* kesterite BeCu$_2$Se$_4$Sn, Al$_\text{Sn}$: ML-HSE (remark: further charges may be stable) transition level above valence band (0/-1) 0.1 eV
* KNbO$_3$–NaNb$_{0.75}$Sb$_{0.25}$O$_3$ heterointerface grown on SrTiO$_3$(001): an ML model of a dielectric-dependent hybrid + spin-orbit coupling (remark: this method failed a lab check) hole barrier from the first layer into the second 0.3 eV
* monoclinic S$_3$Ti in P2$_1$/m, F$_\text{S}$, under the most favorable growth conditions for the defect: ML-r2SCAN+rVV10 with HSE06 band edges (remark: further charges may be stable) formation energy with Fermi level in mid gap 0.9 eV
* Bi2SiTe5 in P-1: ML-r²SCAN shear modulus 8 GPa
* K(110) on SrHfO3(001) (orthorhombic perovskite structure): ML-r2SCAN+rVV10 with HSE06 band edges electron barrier 1.0 eV
* Zr4O in P2/m, (110) surface: ML-r2SCAN+rVV10 surface energy 2.1 J/m²
* Na2PtO2 in Immm, Mg on Na's site: ML-HSE (remark: further charges may be stable) transition level above valence band (+1/0) 2.3 eV
* PbSe(111) on an Ag$_2$BaSnS$_4$(010) substrate: ML-r2SCAN+rVV10 with HSE06 band edges valence offset (film less substrate) 1.0 eV